Estimates for ideal, clean interfaces

Fm-3m Co (111)/Cmcm ScGe (001) interface
functional: estimated r2SCAN+rVV10
work of separation: 2.86 J/m²

K (110)/C40-structured TaSi2 (10−11) interface
functional: estimated r2SCAN+rVV10
remark: this method has passed no lab check, and failed one on pairs that react
work of separation: 1.02 J/m²

Pm-3m NiAl(110) on P4/mbm Nb3Si2(110)
functional: estimated r2SCAN+rVV10
work of separation: 3.61 J/m²

P-31m Ta2N (11-2-1)/Fm-3m PbF2 (110) interface
functional: estimated r2SCAN+rVV10
remark: this method failed a lab check: work of separation
work of separation: 1.45 J/m²

Ama2 Sr2GeSe4(100) on R-3c NdAlO3(11-20)
functional: estimated r2SCAN+rVV10
work of separation: 0.61 J/m²

La (001)/Ga-terminated 211 MAX-structured Ti2GaC (0001) interface
functional: estimated r2SCAN+rVV10
remark: this method has passed no lab check, and failed one on pairs that react
work of separation: 2.42 J/m²

Fm-3m CaF2 (111)/Fm-3m SnTe (100) interface
functional: estimated r2SCAN+rVV10
work of separation: 0.25 J/m²

C2/m Ga2O3 (100)/C2/m HgCdO2 (11-1) interface
functional: estimated r2SCAN+rVV10
work of separation: 0.8 J/m²

P-3m1 TiTe2 (0001)/P63/mmc Zn (0001) interface
functional: estimated r2SCAN+rVV10
work of separation: 0.59 J/m²

Ga (010)/Y-terminated aluminium diboride-structured YB2 (0001) interface
functional: estimated r2SCAN+rVV10
remark: this method has passed no lab check, and failed one on pairs that react
work of separation: 2.59 J/m²

I41/a SrMoO4 (001)/Pca21 CoAsS (010) interface
functional: estimated r2SCAN+rVV10
work of separation: 1.07 J/m²

P213 FeSi(110) on Fm-3m LaP(100)
functional: estimated r2SCAN+rVV10
work of separation: 1.78 J/m²

Fm-3m InTe (111)/P6222 NbSi2 (0001) interface
functional: estimated r2SCAN+rVV10
work of separation: 1.56 J/m²

Fm-3m Co (110)/Fm-3m YP (100) interface
functional: estimated r2SCAN+rVV10
work of separation: 2.15 J/m²

P6/mmm ZrB2 (11-20)/Fm-3m Al (111) interface
functional: estimated r2SCAN+rVV10
work of separation: 3.24 J/m²

I41md TaP (101)/Fm-3m MgO (100) interface
functional: estimated r2SCAN+rVV10
remark: this method failed a lab check: work of separation
work of separation: 0.57 J/m²